However they are worded, all statements below give machine-learned estimates of the named method's results, not calculations or measurements. Some random noise has been added.

Next is a bromine–ruthenium defect pair (Br_Si–Ru_Ge) in zincblende Si0.5Ge0.5 (F-43m, cubic, an ordered alloy), where ML-HSE06 puts the binding energy (positive if they attract) (between neutral defects) at 1.7 eV.
In this work, the relaxed interfacial work of separation for an overlayer of Al3Sc(111) on WSi-terminated W5Si3(110) with phosphorus impurities at 3.0e14 cm⁻² at the buried interface (remark: this method has passed no lab check, and failed one on pairs that react) at the ML-r²SCAN+rVV10 level is 2.5 J/m2.
Using ML-HSE06, we find that the binding energy (positive if they attract) (between neutral defects) for a Cl_Ge-Co_i pair in Ge is 1.4 eV.
The ML-r2SCAN prediction for the film-substrate work of separation (including relaxation, with the impurity remaining on the surface where it is more stable) of the Ag(111)/MoO2(010) junction incorporating manganese at an areal density of 12.1 nm^-2 (remark: not checked against measurements) is 2.1 J/m2.
For reference, the ML-HSE06 pair binding energy (positive if bound) for neutral defects for a vanadium-for-titanium substitution paired with molybdenum at an interstitial site in antiferrodistortive strontium titanate is 0.8 eV.
For a Ta–Zr defect pair (Ta_Ge–Zr_Ge) in zinc blende SiGe (F4̄3m, ordered alloy structure), the association energy (positive means attraction) for neutral pair from neutral constituents expected from ML-HSE06 is 1.1 eV.
The bulk-to-interface segregation energy for the Au_i defect at the interface of Ge(111) with an overlayer of Li (remark: an idealized interface), according to ML-r2SCAN, is -3.5 eV.
The ML-HSE06 prediction for the complex binding energy (> 0 is attractive) for neutral defects of a boron substitutional on silicon paired with a rhenium substitutional on germanium in zinc-blende SiGe (compositionally ordered alloy) is about 0.3 eV.
In this work, the dopant segregation energy (positive if the dopant prefers the semiconductor interior to every interface site) for Rh2Sb on Si(110) with an extra palladium atom between lattice sites at the interface (remark: an idealized interface) at the ML-r2SCAN level is -1.36 eV.
Next is interstitial C next to interstitial F in zinc-blende ZnSe (F-43m), where ML-HSE06 puts the Eb for neutral defects (energy cost of separating the pair) at 2.3 eV.
The ML-HSE06 binding energy (positive if they attract) (between neutral defects) for Bi on Si's site next to interstitial H in zinc-blende SiGe (F-43m, an ordered alloy) is about 0.1 eV.
Q: What is the ML-HSE06 binding energy of the complex (> 0 is attractive) for neutral defects for a substitutional Ga atom next to an interstitial Cl atom (Ga_{Ge}–Cl_{i}) in α-germanium? A: 1.06 eV.
